crystalline Zr3MoC4 on a-Al2O3 | ML-r²SCAN (remark: a learned potential made the glass) | unrelaxed work of adhesion: 1.41 J/m2
Ba3Be on a-SiO2 | ML-r²SCAN (remark: a learned potential made the glass) | unrelaxed work of adhesion: 2.97 J/m2
largely disordered Pb3Ru on amorphous HfO2 with 2 O/nm² between them | ML-r²SCAN (remark: a learned potential made the glass) | unrelaxed work of adhesion: 1.22 J/m2
crystalline WZr on a-HfSiO4 | ML-r²SCAN (remark: a learned potential made the glass) | unrelaxed work of adhesion: 2.81 J/m2
largely disordered Pb3Al on a-Al2O3, interfacial oxygen 7 nm⁻² | ML-r²SCAN (remark: a learned potential made the glass) | unrelaxed work of adhesion: 3.04 J/m2
Os3Ti on a-ZrO2, interfacial oxygen 7 nm⁻² | ML-r²SCAN (remark: a learned potential made the glass) | unrelaxed work of adhesion: 3.33 J/m2
crystalline HfNbC2 on a-Al2O3 | ML-r²SCAN (remark: a learned potential made the glass) | unrelaxed work of adhesion: 1.37 J/m2
Hf3Sb on a-Al2O3 | ML-r²SCAN (remark: a learned potential made the glass) | unrelaxed work of adhesion: 1.72 J/m2
largely disordered Al on amorphous ZrO2 with 2 O/nm² between them | ML-r²SCAN (remark: a learned potential made the glass) | unrelaxed work of adhesion: 2.92 J/m2
ReRu on a-HfSiO4 | ML-r²SCAN (remark: a learned potential made the glass) | unrelaxed work of adhesion: 1.19 J/m2
crystalline CaZrN2 on a-ZrO2 | ML-r²SCAN (remark: a learned potential made the glass) | unrelaxed work of adhesion: 2.34 J/m2
crystalline W3TaN4 on a-HfSiO4 | ML-r²SCAN (remark: a learned potential made the glass) | unrelaxed work of adhesion: 0.75 J/m2
crystalline Lu on a-Al2O3, interfacial oxygen 2 nm⁻² | ML-r²SCAN (remark: a learned potential made the glass) | unrelaxed work of adhesion: 4.62 J/m2
AlRu on amorphous SiO2 | ML-r²SCAN (remark: a learned potential made the glass) | unrelaxed work of adhesion: 0.94 J/m2
Mo3La on amorphous Al2O3 with 4.5 O/nm² between them | ML-r²SCAN (remark: a learned potential made the glass) | unrelaxed work of adhesion: 2.51 J/m2
crystalline IrMo on amorphous ZrO2 with 7 O/nm² between them | ML-r²SCAN (remark: a learned potential made the glass) | unrelaxed work of adhesion: 2.79 J/m2
largely disordered Zr3Cr on a-HfO2 | ML-r²SCAN (remark: a learned potential made the glass) | unrelaxed work of adhesion: 3.93 J/m2
largely disordered ReY on a-ZrO2 | ML-r²SCAN (remark: a learned potential made the glass) | unrelaxed work of adhesion: 4.80 J/m2
B on a-SiO2 | ML-r²SCAN (remark: a learned potential made the glass) | unrelaxed work of adhesion: 1.56 J/m2
crystalline WZrN2 on a-SiO2 | ML-r²SCAN (remark: a learned potential made the glass) | unrelaxed work of adhesion: 0.83 J/m2
AgTa on a-HfO2 | ML-r²SCAN (remark: a learned potential made the glass) | unrelaxed work of adhesion: 0.97 J/m2
Ca3Mo on a-ZrO2, interfacial oxygen 4.5 nm⁻² | ML-r²SCAN (remark: a learned potential made the glass) | unrelaxed work of adhesion: 3.52 J/m2
crystalline Nb3VC4 on amorphous HfO2 | ML-r²SCAN (remark: a learned potential made the glass) | unrelaxed work of adhesion: 1.47 J/m2
Ni3Mn on a-ZrO2 | ML-r²SCAN (remark: a learned potential made the glass) | unrelaxed work of adhesion: 1.88 J/m2
largely disordered CdPt on a-HfO2 | ML-r²SCAN (remark: a learned potential made the glass) | unrelaxed work of adhesion: 1.41 J/m2
crystalline Ti3MnN4 on a-Al2O3 | ML-r²SCAN (remark: a learned potential made the glass) | unrelaxed work of adhesion: 1.19 J/m2
largely disordered Ti3W on a-Al2O3, interfacial oxygen 4.5 nm⁻² | ML-r²SCAN (remark: a learned potential made the glass) | unrelaxed work of adhesion: 2.99 J/m2
AlLu on a-SiO2 | ML-r²SCAN (remark: a learned potential made the glass) | unrelaxed work of adhesion: 2.40 J/m2
OsPd on a-ZrO2 | ML-r²SCAN (remark: a learned potential made the glass) | unrelaxed work of adhesion: 1.31 J/m2
Mo3Re on a-ZrO2, interfacial oxygen 2 nm⁻² | ML-r²SCAN (remark: a learned potential made the glass) | unrelaxed work of adhesion: 3.18 J/m2
Si3Sn on a-Al2O3 | ML-r²SCAN (remark: a learned potential made the glass) | unrelaxed work of adhesion: 1.07 J/m2
TiW on amorphous ZrO2 with 7 O/nm² between them | ML-r²SCAN (remark: a learned potential made the glass) | unrelaxed work of adhesion: 3.66 J/m2